# Machine-learning estimates (not calculations)

Th on 4H-SiC (000-1) / ML-r²SCAN / interfacial energy 0.8 J/m2